Estimates, from a fitted model

Each compound, then its ML-estimated energy of formation [eV/atom]
NSe: 0.61
RbPbAuI6: -0.60
NbO3 (R-3m): -2.6
Cr2O: -1.1
CuKS: -0.9
Ca7Rh3: -0.31
BiS0.04Se0.96Br: -0.53
BH3N2: -0.50